Learned estimates of DFT results for real and hypothetical materials (not first-principles results).

1. C$_{24}$H$_{18}$BrCo$_{2}$KO$_{8}$ in P$\bar{1}$, No. 2, C-on-K antisite defect, in the growth that favours it most: ML-r2SCAN with HSE06 band edges (remark: further charges may be stable) energy of defect formation with the Fermi level at the gap centre 3.44 eV
2. Y$_{7}$NbPb$_{14}$Au$_{7}$(061) slab in Cmcm, No. 63: ML-DFT-LDA work function Φ 4.13 eV
3. Pa$_{2}$Fe$_{3}$Au in P312, No. 149: ML-r2SCAN meta-GGA bulk modulus B$_{0}$ 126 GPa
4. Zr$_{3}$Nb$_{8}$CrMo$_{3}$ in R$\bar{3}$m, No. 166: ML-r2SCAN meta-GGA elastic shear modulus 45.3 GPa
5. PuSe$_{2}$Si$_{2}$ in I$\bar{4}$2m, No. 121: ML-r2SCAN meta-GGA formation enthalpy -0.77 eV/atom
6. Nb$_{3}$Ge contact on Ge(111): ML-r2SCAN with HSE06 band edges (remark: this method failed a lab check) barrier height Φ$_{Bn}$ 0.51 eV
7. Ca$_{2}$Ti$_{3}$O$_{8}$ in C2/m, No. 12, Co substitutional on Ti, in the growth that favours it most: ML-r2SCAN with HSE06 band edges (remark: further charges may be stable) energy of defect formation with the Fermi level at the gap centre 0.79 eV
8. two-layer Ag$_{2}$ClF(H$_{2}$O) slab: ML-r2SCAN+rVV10 (remark: this method failed a lab check) work of separation 0.595 J/m2
9. Ba$_{3}$Nb$_{2}$O$_{2}$(PO$_{4}$)$_{4}$ in P$\bar{1}$, No. 2, H substitutional on O, in the growth that favours it most: ML-r2SCAN with HSE06 band edges (remark: further charges may be stable) energy of defect formation with the Fermi level at the gap centre -0.01 eV
10. Na$_{2}$CdSiSe$_{4}$ in Pmn2$_{1}$, No. 31, $\mathrm{Na_{i}}$ migration, ion charge: 1, path: the easiest: ML-HSE06 on a learned potential's paths migration barrier E$_{m}$ 0.17 eV
11. BONH$_{2}$ in P2$_{1}$2$_{1}$2$_{1}$, No. 19: ML-r2SCAN+U+rVV10 elastic shear modulus 55 GPa
12. Sc$_{2}$CeYN$_{4}$ in P2/m, No. 10: ML-r2SCAN meta-GGA plasma energy ħω_p 2.53 eV
13. ordered LiGa$_{2}$Te$_{0.5}$SeS$_{0.5}$P in P$\bar{1}$, No. 2, at 300 K: ML-r2SCAN meta-GGA isotopically pure κ$_{ph}$ 8.4 W/(m·K)
14. TaZn$_{3}$(111) slab in Pm$\bar{3}$m, No. 221: ML-RPBE RPBE E$_{ad}$(NH$_{3}$) -0.86 eV
15. Al$_{2}$ZrO$_{5}$ in Cmc2$_{1}$, No. 36: ML-GW (G₀W₀@r2SCAN) estimated energy gap 7.48 eV
16. P$_{2}$S$_{3}$(001) slab in P$\bar{1}$, No. 2: ML-r2SCAN+rVV10 ionization energy 6.11 eV
17. C$_{12}$H$_{16}$K$_{2}$N$_{12}$O$_{16}$Zn in C2/m, No. 12, Br at an interstitial site: an ML model of the study of a defect (r2SCAN, against HSE06's band edges) (remark: further charges may be stable) defect formation energy E$_{f}$ (E$_{F}$ at midgap, most favorable chemical potentials) 2.83 eV
18. KBaHf$_{6}$N$_{9}$ in P312, No. 149: ML-r2SCAN meta-GGA estimated energy gap 1.69 eV
19. Au$_{2}$TiTe$_{6}$ in P$\bar{3}$1m, No. 162: ML-r2SCAN meta-GGA intrinsic resistivity at 300 K 72 μΩ-cm
20. NaTaO$_{3}$–Ba$_{0.5}$Ca$_{0.5}$Sn$_{0.75}$Ti$_{0.25}$O$_{3}$ heterointerface on a (001) BaTiO$_{3}$ substrate: an ML model of a dielectric-dependent hybrid + spin-orbit coupling (remark: this method failed a lab check) valence band offset of the first layer with respect to the second layer 0.32 eV
21. Sc$_{2}$Ba(BO$_{3}$)$_{2}$F$_{2}$ in I4$_{1}$/amd, No. 141, N substitutional on O, in the growth that favours it most: ML-r2SCAN with HSE06 band edges (remark: further charges may be stable) energy of defect formation with the Fermi level at the gap centre 1.97 eV
22. TiRe$_{7}$S$_{8}$O$_{32}$ in P1, No. 1: ML-HSE06 hybrid DFT estimated energy gap 0.94 eV
23. MnTaAl4 in P4/mmm: ML-r2SCAN meta-GGA formation enthalpy -0.23 eV/atom
24. CaSn$_{4}$BIr$_{4}$ in Fmm2, No. 42: ML-r2SCAN meta-GGA plasma energy ħω_p 2.79 eV
25. layered boron nitride-structured BN(0001) with a Na(110) overlayer: ML-r2SCAN+rVV10 (remark: this method failed a lab check) work of separation 0.20 J/m2
26. In0.125Ga0.875As0.375Sb0.625/In0.5Al0.1875Ga0.3125As on InP(001): ML-HSE06 + spin-orbit coupling (remark: this method failed a lab check) valence band offset of the first layer with respect to the second layer 0.68 eV
27. Ba$_{2}$P$_{2}$TeO$_{9}$(100) slab in P$\bar{1}$, No. 2: ML-r2SCAN+rVV10 specific surface energy 0.57 J/m2
28. PdSiTe4 in Cmc21: ML-HSE06 hybrid DFT estimated energy gap 0.16 eV
29. CuIn$_{2}$Si$_{2}$N$_{5}$ in C2, No. 5: ML-GW (G₀W₀@r2SCAN) estimated energy gap 1.21 eV
30. Nb$_{2}$O$_{5}$(100) slab in Fm$\bar{3}$m, No. 225: ML-r2SCAN meta-GGA ionization energy 7.30 eV
31. Ir in Fm$\bar{3}$m, No. 225, palladium dissolved at low concentration: ML-r2SCAN meta-GGA solution energy E$_{sol}$ (elemental solute reference) 0.63 eV
32. La3YLu7Ta8GaO38 in P21/c: ML-r2SCAN meta-GGA elastic shear modulus 84 GPa